Output of a DFT surrogate for known or invented materials (not calculations).

crystal & space group & theory & bulk modulus [GPa] \\
\hline
orthorhombic SbS$_3$ & P2$_1$2$_1$2, No. 18 & ML-r²SCAN+rVV10 & 15.4 \\